Estimates from a network trained on simulations (not simulated directly):

[an ML model of the study of adsorption in HSE06+D4 (starting from r2SCAN's structures)] Gd2UOs2WO13 in Pnc2, no. 30, (010) facet: H adsorption energy (HSE06+D4) = -1.15 eV
[ML-DFT-HSE06] Rb2TeCl2 in I4/mmm, no. 139, (103) facet, from the bulk band edges: VBM depth below vacuum = 4.91 eV
[ML-DFT-HSE06] Be(H2PO2)2 in P41212, no. 92, (104) facet, from the bulk band edges: VBM depth below vacuum = 7.94 eV
[ML-DFT-r2SCAN] Cs2AgAcF6 in Fm-3m: hole effective mass mh* = 2.74 m0
[ML-r2SCAN+rVV10 with HSE06 band edges] film of KBr(100) on As2Te3(201): valence band step from As2Te3 to KBr = -1.78 eV
[ML-DFT-r2SCAN] crystalline ZnWN2 on amorphous Al2O3 with 7 O/nm² between them (remark: a learned potential made the glass): rigid work of separation = 3.27 J m-2
[ML-r2SCAN+rVV10] C4H11NO3S in P21/c: hole effective mass mh* = 13.5 m0
[ML-r2SCAN+U] Mg30ZnMnO32 in R3, no. 146: estimated E_gap = 3.60 eV
[ML-DFT-r2SCAN] amorphous 29Al2O3–41.3SiO2–29.7CaO (mol%) (remark: a learned potential made the glass): static dielectric constant = 7.7
[ML-r2SCAN+rVV10] LuAlO3 in R-3c, no. 167, (01-12) facet: E_surf = 1.97 J m-2
[ML-r2SCAN+rVV10] amorphous Si69Fe31 oxynitride with 82% N (remark: a learned potential made the glass): density = 3.60 g/cm^3
[ML-r2SCAN+rVV10] two-layer YAgP2Se6 slab (remark: this method failed a lab check): interfacial work of separation = 0.249 J m-2